Estimated by a model fitted to DFT

surrogate r2SCAN+rVV10 run on Cr₃C(001)/BaBr₂(101) (remark: this method failed a lab check: work of separation) finished: work of separation per unit area = 0.91 J m⁻²
surrogate r2SCAN+rVV10 run on Ti₃AlN(100)/LiTl(100) finished: work of separation per unit area = 1.63 J m⁻²
surrogate r2SCAN+rVV10 run on Pnnm PtGe2(101) on Im-3m Li(100) finished: work of separation per unit area = 2.18 J m⁻²
surrogate r2SCAN+rVV10 run on Hf(0001) in contact with delafossite-structured PdCoO₂(011̄2) (remark: this method has passed no lab check, and failed one on pairs that react) finished: interface separation energy = 4.26 J m⁻²
surrogate r2SCAN+rVV10 run on RhSi(100)/YZn(100) finished: work of separation per unit area = 3.2 J m⁻²
surrogate r2SCAN+rVV10 run on Cmcm V2B3(010) on Fm-3m Ag(110) finished: work of separation per unit area = 3.02 J m⁻²
surrogate r2SCAN+rVV10 run on CoB(110)/HfRu(111) finished: work of separation per unit area = 5.26 J m⁻²
surrogate r2SCAN+rVV10 run on Fm-3m Co2MnGe(110) on Pm-3m SrTiO3(110) (remark: this method failed a lab check: work of separation) finished: work of separation per unit area = 1.51 J m⁻²
surrogate r2SCAN+rVV10 run on TiIr₃(110)/NbPd₃(001) finished: work of separation per unit area = 5.95 J m⁻²
surrogate r2SCAN+rVV10 run on TmAu(111)/Sr₄P₂O(110) (remark: this method failed a lab check: work of separation) finished: work of separation per unit area = 1.4 J m⁻²
surrogate r2SCAN+rVV10 run on MnGa(001)/FePt(101) finished: work of separation per unit area = 4.35 J m⁻²
surrogate r2SCAN+rVV10 run on Pnma TiB(101) on P63/mmc Hf(10-10) finished: work of separation per unit area = 5.07 J m⁻²
surrogate r2SCAN+rVV10 run on Ta₂C(0001)/Al(100) finished: work of separation per unit area = 4.29 J m⁻²
surrogate r2SCAN+rVV10 run on CaAg(001)/ScGe(010) finished: work of separation per unit area = 1.27 J m⁻²
surrogate r2SCAN+rVV10 run on LaOF(101)/MgI₂(0001) finished: work of separation per unit area = 0.31 J m⁻²
surrogate r2SCAN+rVV10 run on Sn(100)/SrTl(100) finished: work of separation per unit area = 1.52 J m⁻²